{"formula": "triclinic Ba2Er2MoO7Te(001) surface", "sg": "P-1, triclinic", "case": "from the bulk band edges", "xc": "ML-HSE06", "remark": "4f levels left out", "ionization potential [eV]": 3.85}
{"formula": "KNbO3/LaAl0.25Sc0.75O3 heterojunction, (001) orientation, at the in-plane lattice constant of Ba0.5Sr0.5HfO3", "xc": "an ML model of a dielectric-dependent hybrid + spin-orbit coupling", "remark": "this method failed a lab check", "hole barrier from the first layer into the second [eV]": 0.35}
{"formula": "amorphous As39Ga7S47Te7", "xc": "ML-HSE06", "remark": "a learned potential made the glass", "predicted gap without tail states [eV]": 2.11}
{"formula": "monoclinic O5SiTe", "sg": "C2/c, monoclinic", "xc": "ML-r²SCAN", "bulk modulus [GPa]": 103}
{"formula": "Si2Te3", "sg": "P-31m", "case": "neutral Te vacancy, Te-rich", "xc": "ML-r²SCAN+D4", "defect formation energy [eV]": 1.33}
{"formula": "tetragonal OSb2Sr4", "sg": "I4/mmm, tetragonal", "xc": "ML-r²SCAN+rVV10", "mean electron mass [electron masses]": 0.28}
{"formula": "orthorhombic potassium silver thorium selenide KAgThSe3", "sg": "Cmcm, orthorhombic", "xc": "ML-r²SCAN+rVV10", "hole mass [m_e]": 1.19}
{"formula": "orthorhombic Sc3SiTe2", "sg": "Cmcm, orthorhombic", "xc": "ML-r²SCAN", "energy of formation [eV per atom]": -1.17}
{"formula": "Ca2AlIn9Co2C4", "sg": "P4mm", "xc": "ML-r²SCAN", "energy of formation [eV per atom]": -0.09}
{"formula": "Sn4Se3S", "sg": "P-1", "case": "Se vacancy", "xc": "ML-DD-RSH-CAM", "remark": "further charges may be stable", "transition level above valence band (0/-1) [eV]": 0.82}
{"formula": "Ba4HgCd11Te16", "sg": "I-42m", "case": "(213) surface", "xc": "ML-r²SCAN", "surface energy [J/m²]": 0.34}
{"formula": "amorphous Y-Hf-O (cation ratio Y:Hf = 57:43)", "xc": "ML-r²SCAN+rVV10", "remark": "a learned potential made the glass", "density [g/cm³]": 7.05}
{"formula": "trigonal AgKLiS4Sb", "sg": "P31, trigonal", "xc": "ML-r²SCAN+rVV10", "predicted band gap [eV]": 1.74}
{"formula": "tetragonal Pd-Au-Zn compound Pd4AuZn3", "sg": "P4/mmm, tetragonal", "xc": "ML-r²SCAN", "plasma frequency [eV]": 6.03}
{"formula": "hexagonal chromium zirconium selenide Cr6Zr2Se", "sg": "P63/mmc, hexagonal", "xc": "ML-r²SCAN", "plasma frequency [eV]": 1.62}
{"formula": "amorphous Pb55Ta45 oxide", "xc": "ML-r²SCAN", "remark": "a learned potential made the glass", "static dielectric constant": 21.9}